Crystal, Functional, Interface energy per unit area [J m-2]
HfPt₃/AlGaN₂(0001), ML-r2SCAN meta-GGA, 1.67
"Ti₅Sn₃/silicon(001), with interfacial Mo", ML-r2SCAN meta-GGA, 0.19
VRh₃/N-terminated diamond(110), ML-r2SCAN meta-GGA, 5.05
VRh3 on 6H-SiC(000-1), ML-r2SCAN meta-GGA, 0.61
samarium/zinc sulfide (001), ML-r2SCAN meta-GGA, -3.97
niobium carbide/β-Ga₂O₃(-201), ML-r2SCAN meta-GGA, -0.13
tantalum disilicide/indium phosphide (110), ML-r2SCAN meta-GGA, 1.56
La₄Rh₃/SiGe(001), ML-r2SCAN meta-GGA, -0.57